Rough figures, taken from calculations and perturbed at random

alpha-alumina (R-3c, rhombohedral), pair made of nitrogen on the oxygen site and a missing oxygen atom (N_O–V_O); approximate HSE06; pairing energy (N_O′ + V_O× -> (N_O-V_O)′, > 0 is attractive): 0.21 eV
gallium arsenide (GaAs), pair made of silicon on the arsenic site and a missing arsenic atom (Si_As–V_As); approximate HSE06; trap level E_t − E_v (-2/0): 1.17 eV
2H-MoS2 (P63/mmc), F on S's site next to Ti on Mo's site; approximate HSE06; trap depth E_c − E_t (-1/0): 1.28 eV
beta-gallium oxide, pair made of fluorine on the oxygen site and zirconium on the gallium site (F_O–Zr_Ga); approximate HSE06; pairing energy (neutral pair from neutral constituents, > 0 is attractive): -0.12 eV
rutile tin dioxide, copper hopping between interstitial positions, q = +1; approximate HSE06; migration energy (E_m) parallel to [0 0 1]: 0.34 eV
zinc oxide (ZnO), pair made of nitrogen on the oxygen site and sulfur on the oxygen site (N_O–S_O); approximate HSE06 (remark: N_O–S_O can rearrange into a lower defect); trap level E_t − E_v (-1/0): 1.85 eV
4H-silicon carbide, pair made of gallium on the silicon site and antisite silicon on the carbon sublattice (Ga_Si–Si_C); approximate HSE06 (remark: Ga_Si–Si_C(+5) can rearrange into a lower defect; Ga_Si–Si_C(+5) may not be converged; Ga_Si–Si_C can rearrange into a lower defect); pairing energy (Ga_Si× + Si_C• + 4 h⁺ -> (Ga_Si-Si_C)•••••, > 0 is attractive): 1.49 eV
CuAu-I ordered InGaAs2 (P-4m2, tetragonal), pair made of carbon on the arsenic site and tellurium on the arsenic site (C_As–Te_As), an ordered alloy; approximate HSE06; pairing energy (C_As′ + Te_As• -> (C_As-Te_As)×, > 0 is attractive): 0.28 eV
BN (F-43m), Mg on B's site next to a vacancy of N; approximate HSE06; trap level E_t − E_v (-1/0): 4.54 eV
La2O3 (P-3m1), Ga migration by the interstitial mechanism, hexagonal, charge +1; approximate r2SCAN; E_m in the (0 0 1) plane: 1.73 eV
rhombohedral LaAlO3 (R-3c), N on O's site next to interstitial H; approximate HSE06; pairing energy (neutral pair from neutral constituents, > 0 is attractive): 4.53 eV
silicon (Si), pair made of a substitutional sulfur dopant and a substitutional tellurium dopant (S_Si–Te_Si); approximate HSE06; trap depth E_c − E_t (+1/+2): -0.21 eV
rutile (titanium dioxide), pair made of aluminum on the titanium site and gallium on the titanium site (Al_Ti–Ga_Ti); approximate HSE06 (remark: sensitive to the host's soft mode); pairing energy (neutral pair from neutral constituents, > 0 is attractive): 0.19 eV
ordered zinc-blende SiGe, oxygen hopping between interstitial positions, q = 0; approximate r2SCAN (remark: The final single points moved r2SCAN's barrier by -0.16 eV, so it depends on the k-points, or on which electronic state a run finds); ΔE_m for 3D migration: 2.58 eV
HZO (HfZrO4) (Pc, monoclinic), pair made of aluminum on the hafnium site and tantalum on the hafnium site (Al_Hf–Ta_Hf), an ordered alloy; approximate HSE06 (remark: the host may rearrange around Al_Hf–Ta_Hf(+2)); trap level E_t − E_v (+1/+2): 0.46 eV
beta-silicon nitride, pair made of oxygen on the nitrogen site and a missing silicon atom (O_N–V_Si); approximate HSE06 (remark: the host may rearrange around O_N–v_Si(0); O_N–v_Si can rearrange into a lower defect; v_Si can rearrange into a lower defect); pairing energy (O_N• + V_Si′ -> (O_N-V_Si)×, > 0 is attractive): 2.9 eV
InGaZnO4 (P2/m), vacancy of In next to a vacancy of O, an ordered alloy; approximate HSE06 (remark: the host may rearrange around v_In–v_O(+2); a lower state of v_In–v_O(+2) may be missing; the host may rearrange around v_In(0)); pairing energy (p-type limit, E_F = E_v, > 0 is attractive): 0.93 eV
bixbyite indium oxide, pair made of hafnium on the indium site and magnesium on the indium site (Hf_In–Mg_In); approximate HSE06; pairing energy (E_F = E_v + E_g/2, > 0 is attractive): 0.25 eV
α-quartz silica (P3221, trigonal), pair made of arsenic on the silicon site and an oxygen self-interstitial (As_Si–O_i); approximate HSE06; pairing energy (As_Si• + O_i′ -> (As_Si-O_i)×, > 0 is attractive): 2.29 eV
monoclinic hafnium oxide, pair made of lutetium on the hafnium site and scandium on the hafnium site (Lu_Hf–Sc_Hf); approximate HSE06 (remark: the host may rearrange around Lu_Hf–Sc_Hf(+2); the host may rearrange around Sc_Hf(+1)); pairing energy (Lu_Hf• + Sc_Hf• -> (Lu_Hf-Sc_Hf)••, > 0 is attractive): 0.57 eV
zinc-blende GaP (F-43m), N on P's site next to interstitial H; approximate HSE06; pairing energy (N_P× + H_i• -> (N_P-H_i)•, > 0 is attractive): 1.36 eV
α-quartz germanium dioxide, chromium hopping between interstitial positions, q = +2, unpaired electrons: 4; approximate r2SCAN; migration energy (E_m) parallel to [0 0 1]: 0.38 eV
alpha-tin monoxide, gallium on the tin site (Ga_Sn); approximate HSE06; trap level E_t − E_v (-1/0): 0.22 eV
cubic Y2O3 (Ia-3), Si on Y's site next to Zr on Y's site; approximate HSE06; pairing energy (Si_Y′ + Zr_Y′ -> (Si_Y-Zr_Y)′′, > 0 is attractive): 0.58 eV